Rough figures, taken from calculations and perturbed at random.

[approximate HSE06] The E_m along [0 0 1] for diffusion of the Zr(Ti)-Vac(Ti) complex in rutile TiO2 (P42/mnm, net charge -4) is about 2.1 eV.
In the approximate HSE06 + SOC description of the Ga0.3125Al0.6875As/aluminum arsenide heterojunction, strained to GaAs (001), the conduction band discontinuity ΔE_c (positive if higher in AlAs) is about -0.1 eV.
The E_mig within the (0 0 1) plane that approximate HSE06 assigns to diffusion of interstitial Ru in rutile TiO2 (P42/mnm, net charge +4, unpaired electrons: 2) (remark: r2SCAN's barrier changed by -0.53 eV from the smaller supercell to the larger, so it may not be converged in the cell's size) is about 1.68 eV.
Result for the C–Mg complex (C(O)–Mg(Ga)) in β-Ga2O3 (remark: C_O–Mg_Ga(+5) has rearranged away from the named sites; C_O–Mg_Ga(+5) may not be converged; the host may rearrange around C_O–Mg_Ga(+3); the host may rearrange around C_O–Mg_Ga(+5)), approximate HSE06 level, (5+/3+) defect level above the top of the valence band: about 1.6 eV.
With exchange and correlation described by approximate r2SCAN with hybrid band edges, the valence band offset (VBO, barrier for holes from 4H-SiC into Ca2Y2O5) for Ca2Y2O5 on 4H-SiC (remark: a learned potential made the glass) is about 2.0 eV.
For reference, the approximate HSE06 dopant energy at the interface relative to that in bulk GaN for O incorporated on the N sublattice at the Al0.25Ga0.75N-on-GaN(0001) interface (impurity sheet density 2.85×10¹⁴ cm⁻²) is 0.04 eV.
Density functional theory with approximate HSE06 puts the energy change on moving the impurity from the main interface site to the As site in the second atomic layer of GaAs for Bi in place of As at the interface of In0.25Ga0.75As on GaAs(001) (1.56×10¹⁴ per cm²) at -0.03 eV.
The value we adopt for the approximate r2SCAN relative energy (As site in bulk-like GaAs vs. main interface site) of C incorporated on the As sublattice at the Al0.5Ga0.5As-on-GaAs(001) interface (impurity sheet density 1.56×10¹⁴ cm⁻²) is about 0.20 eV.
The approximate HSE06 data give the dopant energy at the interface relative to that in bulk Si0.75Ge0.25 for the Si/Si0.75Ge0.25(001) heterostructure with Zn replacing an interfacial Ge or Si atom (impurity sheet density 1.66×10¹⁴ cm⁻²) (remark: the alloy is an ordered stand-in) as about -0.02 eV.
Question: For interstitial Cu at the In0.5Al0.5P/In0.5Ga0.5P(001) interface (impurity sheet density 1.55×10¹⁴ cm⁻²), what is the dopant energy at the interface relative to that in bulk In0.5Al0.5P in approximate HSE06? Answer: about -0.1 eV.
For Bi incorporated on the As sublattice at the In0.5Al0.5As-on-In0.5Ga0.5As(001) interface (impurity sheet density 1.44×10¹⁴ cm⁻²), the partition energy in In0.5Al0.5As relative to In0.5Ga0.5As at the approximate r2SCAN level of theory is 0.2 eV.
The approximate HSE06 prediction for the change in the band offsets of AlAs relative to GaAs of Sc in place of Al or Ga at the interface of AlAs on GaAs(001) (1.56×10¹⁴ per cm²) is 0.05 eV.
Note on the Hf–Hf complex (Hf(Al)–Hf(Al)) in Al1 N1: binding energy E_b (> 0 is attractive) for Hf(Al)⁰ + Hf(Al)⁺ ⇌ (Hf(Al)-Hf(Al))⁺ with approximate r2SCAN is 0.75 eV.
We report the approximate r2SCAN vacancy formation energy (VFE) for diffusion of the Cr(Mo)-Vac(Mo) complex in Mo as 3.48 eV.
Approximate HSE06 + SOC | S for Ge in the film (site 8, with 9 Ti as neighbours) at a contact of amorphous Ti0.62(Si,Ge)0.38 on Si0.5Ge0.5, sample 3 | E_seg relative to the bulk | -3.03 eV
Based on approximate HSE06 + SOC, the n-SBH change for B_Si at the a-Ti0.50(Si,Ge)0.50/Si0.5Ge0.5 contact (sample 4, plane 2, site 2, neighbors: 1 Ti, 1 Ge, 3 Si) is estimated at about 0.2 eV.
